The following values are all machine-learning estimates of the named functional's results, rather than calculations or measurements. Some random noise has been added.

According to ML-predicted r2SCAN+rVV10, the relaxed work of separation (cost per unit area of detaching the film, with the impurity on the more favourable face) for the In(101)/rock salt-type SrO(001) stack with 1.08 ML of Ti between the layers (remark: this method failed a lab check: a work of adhesion's change between two substrates) equals 1.62 J/m².
Using ML-predicted r2SCAN, we find that the interfacial work of separation for the interface between Ce(111) and TiSi2(111) (C54 structure) containing B at an areal density of 5.2 nm^-2 (remark: not checked against measurements) is about 2.6 J/m².
Modelling W(110) deposited over an amount of O equivalent to 1.00 ML on Ta-ended TaN(10-12) (tungsten carbide structure) (remark: this method has passed no lab check, and failed one on pairs that react) with ML-predicted r2SCAN+rVV10, one finds that the relaxed work of separation is 1.4 J/m2.
Property: interfacial work of separation (both surfaces relaxed, impurity retained by the one that binds it more strongly); system: Ca(001) deposited over a sheet density of 8.4e14 S atoms per cm² on WC-ended W2C(110) (ζ-Fe2N structure) (remark: this method has passed no lab check, and failed one on pairs that react); ML-predicted r2SCAN+rVV10 value: about 1.6 J/m².
If ML-predicted r2SCAN+rVV10 is used for NiAl(110) on Sc-ended aluminium diboride-type ScB2(11-21) with a sheet density of 1.1e15 B atoms per cm² trapped beneath the film (remark: this method has passed no lab check, and failed one on pairs that react), the resulting work of separation is 3.8 J/m².
For rock salt-type MgO(001) coated with Mg(0001), with H at 3.1 atoms per nm² at the boundary (remark: not checked against measurements), the relaxed separation work at the ML-predicted r2SCAN level of theory is about 0.4 J/m2.
Checked the ML-predicted r2SCAN separation energy per unit area (after relaxation, impurity kept on the side that minimizes the energy) for the Cu(001)/Mo2C(111) (ζ-Fe2N structure) junction incorporating an amount of Cl equivalent to 3/4 ML (remark: not checked against measurements) and got 1.3 J/m².
Question: For the Mo(110)/Pd-ended PdCoO2(0001) (delafossite structure) junction incorporating a sheet density of 1.0e15 O atoms per cm² (remark: this method has passed no lab check, and failed one on pairs that react), what is the relaxed work of separation (cost per unit area of detaching the film, with the impurity on the more favourable face) in ML-predicted r2SCAN+rVV10? Answer: 2.43 J/m².
The ML-predicted r2SCAN+rVV10 data give the separation energy per unit area (after relaxation, impurity kept on the side that minimizes the energy) for NiGe(011) (MnP structure) covered first with an amount of F equivalent to 2/3 ML and then with Cr(110) (remark: this method has passed no lab check, and failed one on pairs that react) as 0.5 J/m².
If you need the work of adhesion (energy per area to part the interface into relaxed surfaces, leaving the impurity where the energy is lower) for C-ended ζ-Fe2N-type W2C(110) coated with Sb(0001), with C at a coverage of 1.38 ML at the boundary (remark: this method has passed no lab check, and failed one on pairs that react), ML-predicted r2SCAN+rVV10 gives 0.5 J/m².
Estimated relaxed separation energy per unit area for a film of Pt(111) on rutile-type GeO2(101) with O at a dose of 2.2e14 cm^-2 at the interface (remark: not checked against measurements) (ML-predicted r2SCAN): 0.6 J/m2.
